Surrogate-model predictions

Fm-3m Co2MnSi(110) on P-3m1 Mg3Sb2(0001)
functional: ML-r2SCAN+rVV10
remark: this method failed a lab check: work of separation
work of separation (WoS): 1.71 J/m²

P63/mcm Hf5Ge3(10-10) on F-43m InSb(110)
functional: ML-r2SCAN+rVV10
remark: this method failed a lab check: work of separation
work of separation (WoS): 1.99 J/m²

caesium chloride-structured RuSi(110) covered by Pt(001)
functional: ML-r2SCAN+rVV10
remark: this method has passed no lab check, and failed one on pairs that react
interfacial cleavage energy: 4.2 J/m²

Pnma PtSi(100) on P42/nmc HfO2(101)
functional: ML-r2SCAN+rVV10
remark: this method failed a lab check: work of separation
work of separation (WoS): 1.85 J/m²

NaNO3(10-14) on top of NdBO3(100)
functional: ML-r2SCAN+rVV10
work of separation (WoS): 0.94 J/m²

wolframite-structured MgWO4(010) covered by AgMg(110)
functional: ML-r2SCAN+rVV10
remark: this method failed a lab check: a work of adhesion's change between two substrates
interfacial cleavage energy: 0.7 J/m²

TmMg(100) on top of Al(100)
functional: ML-r2SCAN+rVV10
work of separation (WoS): 2.47 J/m²

Cmcm Fe3Al2Si4(001) on Pmn21 Cu2MgSiS4(010)
functional: ML-r2SCAN+rVV10
remark: this method failed a lab check: work of separation
work of separation (WoS): 1.62 J/m²

Ba3Nb2O8(0001) on top of MgGeP2(100)
functional: ML-r2SCAN+rVV10
work of separation (WoS): 0.31 J/m²

Mo2N(001) on top of VB2(10-12)
functional: ML-r2SCAN+rVV10
work of separation (WoS): 4.85 J/m²

Ni3S2(10-11) on top of TiAl(110)
functional: ML-r2SCAN+rVV10
work of separation (WoS): 3.11 J/m²

Al(110) on top of SrSnO3(001)
functional: ML-r2SCAN+rVV10
remark: this method failed a lab check: work of separation
work of separation (WoS): 2.37 J/m²

Tb(10-10) on top of HfB2(11-20)
functional: ML-r2SCAN+rVV10
work of separation (WoS): 4.11 J/m²

Pnma FeB(110) on Fddd SrN6(011)
functional: ML-r2SCAN+rVV10
remark: this method failed a lab check: work of separation
work of separation (WoS): 0.65 J/m²

hexagonal La(0001) on top of CaMg2Bi2(10-11)
functional: ML-r2SCAN+rVV10
remark: this method failed a lab check: work of separation
work of separation (WoS): 1.2 J/m²

LaOF(100) on top of orthorhombic SrZrO3(010)
functional: ML-r2SCAN+rVV10
work of separation (WoS): 1.36 J/m²